Machine-learning estimates, not calculations

Within ML-estimated r2SCAN+rVV10, RhTe(10-10)/AlAs(110) (remark: this method failed a lab check: work of separation) is found to have a work of separation of 1.06 J/m².
ZrSiSe(001)/Hf3AlN(001) was studied in ML-estimated r2SCAN+rVV10, where its work of separation equals 1.68 J/m².
Within ML-estimated r2SCAN+rVV10, ScPt3(100)/Mo2B(001) is found to have a work of separation of 5.59 J/m².
MgCu2(100)/FeNi(001) was studied in ML-estimated r2SCAN+rVV10, where its work of separation equals 2.94 J/m².
Nb21S8(100)/Tl(10-10) was studied in ML-estimated r2SCAN+rVV10, where its work of separation equals 1.69 J/m².
AcH2(111)/Ti3SiC2(0001) was studied in ML-estimated r2SCAN+rVV10, where its work of separation equals 2.2 J/m².
Within ML-estimated r2SCAN+rVV10, As(0001)/MgGeO3(11-1) (remark: this method failed a lab check: work of separation) is found to have a work of separation of 0.49 J/m².
Within ML-estimated r2SCAN+rVV10, CsAgO(100)/LuVO4(110) is found to have a work of separation of 0.73 J/m².
Ba2PbO4(112)/LiO(0001) was studied in ML-estimated r2SCAN+rVV10, where its work of separation equals 0.85 J/m².
Within ML-estimated r2SCAN+rVV10, Fm-3m HgPo(100) on P63/mmc ZrNi3(0001) is found to have a work of separation of 2.43 J/m².
Cr3C2(100)/Fe3Al(100) was studied in ML-estimated r2SCAN+rVV10, where its work of separation equals 5.22 J/m².
Pm-3m ErMg(111) on P6/mmm La10Si8O3(10-10) was studied in ML-estimated r2SCAN+rVV10, where its work of separation equals 1.99 J/m².
Within ML-estimated r2SCAN+rVV10, TmN(100)/MgBr2(0001) is found to have a work of separation of 0.35 J/m².
Im-3m K(110) on P63/mmc Ti3Al(20-21) was studied in ML-estimated r2SCAN+rVV10, where its work of separation equals 0.91 J/m².
Ir(111)/Ba3V2O8(0001) was studied in ML-estimated r2SCAN+rVV10 (remark: this method failed a lab check: work of separation), where its work of separation equals 0.57 J/m².
HfB2(10-11)/ScF3(100) was studied in ML-estimated r2SCAN+rVV10 (remark: this method failed a lab check: work of separation), where its work of separation equals 0.86 J/m².